README: all listed values are machine-learned estimates of what the stated method would give and should not be cited as calculations or measurements. Some random noise has been added.

Next is Ta (110) deposited over Mg at a dose of 5.3e14 cm^-2 on BaO-ended BaTiO3 (001) (remark: this method failed a lab check: a work of adhesion's change between two substrates), where ML-predicted r2SCAN+rVV10 puts the relaxed interfacial work of separation at about 1.4 J m-2.
In ML-predicted DFT-HSE06, the pair binding energy (> 0 is attractive) for neutral defects associated with the Pd–Zn complex (Pd_{i}–Zn_{Sn}) in rutile O2Sn is about 4.6 eV.
In this work, the Eb (positive = bound) for neutral pair from neutral constituents for the Cd_Si–Pt_Si pair in alpha-quartz SiO2 at the ML-predicted DFT-HSE06 level is about 2.47 eV.
Question: For an overlayer of Ni (111) on ZnAl2O4 (001) with Ti at an areal density of 6.2 nm^-2 at the buried interface (remark: this method failed a lab check: a work of adhesion's change between two substrates), what is the relaxed work of separation in ML-predicted r2SCAN+rVV10? Answer: 2.0 J m-2.
With the ML-predicted DFT-HSE06 functional, the binding energy of the complex for neutral pair from neutral constituents (positive = bound) for the Na_{In}-O_{i} associate in bixbyite diindium trioxide works out to 1.3 eV.
